Surrogate-model predictions

Formula & Functional & Remark & Work of separation W_sep [J/m²] \\
\hline
PtS(100)/PbF2(111) interface & estimated r2SCAN+rVV10 & - & 0.68 \\
HoRh(111)/Sn(110) interface & estimated r2SCAN+rVV10 & - & 2.95 \\
TiRu(110)/PtAs2(110) interface & estimated r2SCAN+rVV10 & this method failed a lab check: work of separation & 3.52 \\
Ti2O3(0001)/MoSe2(0001) interface & estimated r2SCAN+rVV10 & this method failed a lab check: work of separation & 1.11 \\
Cd(0001) on a Ti-terminated Ti5Si3(0001) (Mn5Si3 structure) substrate & estimated r2SCAN+rVV10 & this method has passed no lab check, and failed one on pairs that react & 2.41 \\
Na(110)/InGaP2(001) [zincblende (100)] interface & estimated r2SCAN+rVV10 & this method failed a lab check: work of separation & 1.06 \\
Pd20Te7(01-12)/WC(10-11) interface & estimated r2SCAN+rVV10 & - & 3.28 \\
rhombohedral InSe(0001)/SrZnO2(001) interface & estimated r2SCAN+rVV10 & - & 0.45 \\